tetragonal SnF4(001) deposited on cubic KBr(100) by ML-r2SCAN+rVV10 with HSE06 band edges => valence offset (film less substrate) -5.0 eV
P2/c NiWO4(120) on P21/c SrNb2O6(011) by ML-r2SCAN+rVV10 with HSE06 band edges => valence offset (film less substrate) 0.2 eV
tetragonal AlInAs2(112) [zincblende (110)] deposited on cubic ScAuSn(110) by ML-r2SCAN+rVV10 with HSE06 band edges => valence offset (film less substrate) -1.2 eV
orthorhombic Ge2ON2(100) deposited on hexagonal MoTe2(0001), lattice match 2 by ML-r2SCAN+rVV10 with HSE06 band edges => valence offset (film less substrate) -2.9 eV
Pm-3m SrTiO3(110) on P-3m1 BaMg2Bi2(0001) by ML-r2SCAN+rVV10 with HSE06 band edges => valence offset (film less substrate) -3.6 eV
cubic Si(110) deposited on orthorhombic K2SO4(010) by ML-r2SCAN+rVV10 with HSE06 band edges => valence offset (film less substrate) 4.5 eV
cubic SrF2(111) deposited on cubic Ar(111), lattice match 2 by ML-r2SCAN+rVV10 with HSE06 band edges => valence offset (film less substrate) 1.7 eV
cubic CaF2(110) deposited on tetragonal Ba2ZnN2(110) by ML-r2SCAN+rVV10 with HSE06 band edges => valence offset (film less substrate) -5.8 eV